Estimated by a model fitted to DFT

At the ML-r2SCAN+rVV10 level, ZrTe2 (0001) with a FeSn (0001) overlayer shows an ideal work of separation of 0.75 J m-2.

According to ML-r2SCAN+rVV10, Bi (0001) with a tetragonal YSi2 (101) overlayer has an ideal work of separation of 0.75 J m-2.

At the ML-r2SCAN+rVV10 level, I4/m Ti5Te4(110) on I4/mmm RbAgO(110) (remark: this method failed a lab check: work of separation) shows an ideal work of separation of 0.32 J m-2.

At the ML-r2SCAN+rVV10 level, CdF2 (110) with a rhombohedral Ga2O3 (01-12) overlayer shows an ideal work of separation of 1.33 J m-2.

According to ML-r2SCAN+rVV10, BAs (111)B with a ScAl3C3 (0001) overlayer has an ideal work of separation of 3.28 J m-2.

At the ML-r2SCAN+rVV10 level, Fm-3m Ni(100) on Pm-3n W(100) shows an ideal work of separation of 5.74 J m-2.

At the ML-r2SCAN+rVV10 level, SrHCl (001) with a Na4OI2 (001) overlayer shows an ideal work of separation of 0.17 J m-2.

At the ML-r2SCAN+rVV10 level, Ta2C (0001) with a HoS (100) overlayer shows an ideal work of separation of 2.36 J m-2.

According to ML-r2SCAN+rVV10, TiAl3 (112) with a HfB12 (100) overlayer has an ideal work of separation of 3.94 J m-2.

At the ML-r2SCAN+rVV10 level, Zr3AlN (001) with a Cr5B3 (101) overlayer shows an ideal work of separation of 4.43 J m-2.

According to ML-r2SCAN+rVV10, Bi (0001) with an Y2BiO2 (101) overlayer has an ideal work of separation of 0.51 J m-2.

At the ML-r2SCAN+rVV10 level, Fd-3m ScNi2(100) on P213 CoSi(100) shows an ideal work of separation of 3.55 J m-2.

According to ML-r2SCAN+rVV10, CaZrO3 (001) with an AlB2 (10-11) overlayer (remark: this method failed a lab check: work of separation) has an ideal work of separation of 1.38 J m-2.

According to ML-r2SCAN+rVV10, Fd-3m Bi2Ru2O7(110) on Pnma Sr3GeO(100) (remark: this method failed a lab check: work of separation) has an ideal work of separation of 2.14 J m-2.

According to ML-r2SCAN+rVV10, the Mg-terminated KMgF3 (001)/Ir (111) interface (remark: this method failed a lab check: a work of adhesion's change between two substrates) has an ideal work of separation of 0.57 J m-2.

According to ML-r2SCAN+rVV10, BaS3 (101) with a Cs2P3 (111) overlayer has an ideal work of separation of 0.44 J m-2.

At the ML-r2SCAN+rVV10 level, TlInTe2 (100) with a hexagonal CdSe (10-10) overlayer shows an ideal work of separation of 0.29 J m-2.

At the ML-r2SCAN+rVV10 level, R-3m B6P(01-12) on Pnma CaH2(001) shows an ideal work of separation of 2.34 J m-2.

According to ML-r2SCAN+rVV10, BaSnO3 (100) with an OsAs2 (101) overlayer has an ideal work of separation of 1.43 J m-2.

According to ML-r2SCAN+rVV10, Rb2PtCl6 (110) with a BaAgSb (10-10) overlayer has an ideal work of separation of 1.1 J m-2.

According to ML-r2SCAN+rVV10, NiSi3P4 (100) with a tetragonal ZrO2 (100) overlayer has an ideal work of separation of 0.71 J m-2.

According to ML-r2SCAN+rVV10, V (110) with a tetragonal YSi2 (103) overlayer has an ideal work of separation of 3.46 J m-2.

At the ML-r2SCAN+rVV10 level, Ag (100) with a CuAu (101) overlayer shows an ideal work of separation of 2.33 J m-2.

According to ML-r2SCAN+rVV10, Ni (100) with a FeNi3 (111) overlayer has an ideal work of separation of 4.28 J m-2.